# Approximate values from a learned model for materials that may not exist

Calculations on WCrRuPt (Pmmm) with ML-r2SCAN meta-GGA yield a phonon-limited resistivity at 300 K of 14.3 μΩ cm. With ML-r²SCAN+rVV10, we obtain for amorphous Sn34In28As21Zn17 oxide (remark: a learned potential made the glass) a density of 6.09 g/cm³.